According to ML-r²SCAN shifted to the HSE06 gap, monoclinic AgNaO6P2 (P21/c, No. 14) has a static index of refraction (electronic only) of 1.62.
At the ML-r²SCAN+U shifted to the HSE06 gap level, monoclinic O4SnTi2 (P21/c, No. 14) shows a static index of refraction (electronic only) of 2.65.
At the ML-r²SCAN+rVV10 shifted to the HSE06 gap level, monoclinic AgBaTe3Y (C2/c, No. 15) shows a static index of refraction (electronic only) of 2.80.
According to ML-r²SCAN shifted to the HSE06 gap, Rb2KTlF6 (C2/m) has a static index of refraction (electronic only) of 1.459.
At the ML-r²SCAN shifted to the HSE06 gap level, orthorhombic Li3OS3V (Cmc21, No. 36) shows a static index of refraction (electronic only) of 2.19.
At the ML-r²SCAN+U shifted to the HSE06 gap level, Sr3TiV2O9 (C2) shows a static index of refraction (electronic only) of 2.35.
At the ML-r²SCAN+U shifted to the HSE06 gap level, tetragonal MnNi2O4 (I4/mmm, No. 139) shows a static index of refraction (electronic only) of 2.44.
According to ML-r²SCAN+rVV10 shifted to the HSE06 gap, monoclinic AlBaS2SbSe2 (P21/c, No. 14) has a static index of refraction (electronic only) of 2.49.